Neural-network predictions for real and hypothetical materials:

Task: estimate the ML-r²SCAN+rVV10 result for glassy 74TiO2-26GeO2 (mol%) (remark: a learned potential made the glass).
Answer: Young's modulus 100 GPa

Task: estimate the ML-DFT (r2SCAN) result for a-Ni41Mo40La13P6 (remark: a learned potential made the glass; the modulus is about 15% above a fully relaxed glass's).
Answer: Young's modulus 102 GPa

Task: estimate the ML-r²SCAN with HSE06's shift result for glassy 82Al2O3-18Ta2O5 (mol%) (remark: a learned potential made the glass; this method failed a lab check).
Answer: estimated Tauc gap 5.11 eV

Task: estimate the ML-r²SCAN with HSE06 band edges result for the CdSe(0001)–Lu5Si3 interface (remark: this method failed a lab check).
Answer: electron barrier -0.56 eV

Task: estimate the ML-DFT (r2SCAN) result for Ti5ZnSi4 in P-31m, no. 162.
Answer: shear modulus 89 GPa

Q: What does ML-DFT (r2SCAN) give for glassy Zr52N27Pd11Hf10 (remark: a learned potential made the glass)?
A: The density is 7.91 g/cm³.

Task: estimate the ML-DFT (r2SCAN) result for the Ti3Nb3Sn2 (001) surface in Pmm2, no. 25.
Answer: surface energy 1.83 J/m²

Task: estimate the ML-r²SCAN+U result for SrMn8Zn2Cr6O21 in P3, no. 143.
Answer: mean linear thermal expansion at 300 K 7.7 ppm/K